# Surrogate-model predictions for real and hypothetical materials

Se$_{10}$H$_4$F$_2$ [P2$_1$/c] by ML-r2SCAN+rVV10 shifted to the HSE06 gap => estimated excess of the optical onset over the energy gap 0.130 eV
YC6N9 [Cmcm] by ML-r2SCAN shifted to the HSE06 gap => estimated excess of the optical onset over the energy gap 0.238 eV
C13H8Cl4N2 [P-1] by ML-r2SCAN+rVV10 shifted to the HSE06 gap => estimated excess of the optical onset over the energy gap 0.078 eV
(N$_2$H$_6$)(C$_2$Te$_2$N$_8$) [P$\bar{6}$] by ML-r2SCAN+rVV10 shifted to the HSE06 gap => estimated excess of the optical onset over the energy gap 0.169 eV
Be9H16O [P31] by ML-r2SCAN+rVV10 shifted to the HSE06 gap => estimated excess of the optical onset over the energy gap 0.224 eV
Sr2AlVO6 [Fm-3m] by ML-r2SCAN shifted to the HSE06 gap => estimated excess of the optical onset over the energy gap 0.234 eV
CsRbHgBr$_4$ [P2$_1$/m] by ML-r2SCAN+rVV10 shifted to the HSE06 gap => estimated excess of the optical onset over the energy gap 0.080 eV
Na2Mg3Br8 [C2/m] by ML-r2SCAN+rVV10 shifted to the HSE06 gap => estimated excess of the optical onset over the energy gap 0.076 eV